Estimates, from a fitted model

Each compound, then its ML-estimated coefficient of thermal conductivity [W/mK]
Cl1 Ga1 O1: 6.4
Br1 Ho1 O1: 3.44
Ba3Ir2O7: 2.26
O6 Rb1 S2 Tl1: 0.97
O4 Pd1 Zn2: 5.9
Mg0.5Mn0.5Te: 2.97
As2 Ni1 Rh2: 11.2
Ca2.958Mn0.003Al1.92Cr0.02Fe0.099Si3O12: 7.0